| crystal | symmetry | system | functional | remark | result |
|---|---|---|---|---|---|
| Ti$_{3}$SiC$_{2}$/GaN(000$\bar{1}$) | - | - | ML-DFT (r2SCAN) | - | interface energy -1.46 J/m² |
| orthorhombic La$_{3}$NbReH$_{3}$O$_{9}$ | Pnma, #62 | - | ML-DFT (r2SCAN) | - | energy of formation -2.64 eV per atom |
| YPtSb(110) [F$\bar{4}$3m] on BP(110) [F$\bar{4}$3m] | - | - | ML-r2SCAN+rVV10 | this method failed a lab check | work of separation 1.76 J/m² |
| tetragonal CaCoGa$_{6}$ | P4/mmm, #123 | (001)-oriented surface | ML-DFT (r2SCAN) | - | surface energy 1.03 J/m² |
| non-crystalline Zn$_{0.5}$Hf$_{0.28}$Ga$_{0.12}$In$_{0.1}$O$_{x}$ | - | - | ML-r2SCAN+rVV10 | a learned potential made the glass | density 6.97 g/cm³ |
| tetragonal Ge$_{3}$B | P$\bar{4}$m2, #115 | - | ML-DFT (r2SCAN) | - | mean linear thermal expansion at 300 K 5.8 ppm/K |
| ScNi/3C-SiC(110) | - | - | ML-r2SCAN with HSE06 band edges | this method failed a lab check | electron barrier 0.51 eV |
| non-crystalline silicon-boron-nitrogen (67 at.% Si, 7 at.% B and 26 at.% N, 2.233 g/cc) | - | - | ML-r2SCAN+rVV10 | a learned potential made the glass | Young's modulus 122 GPa |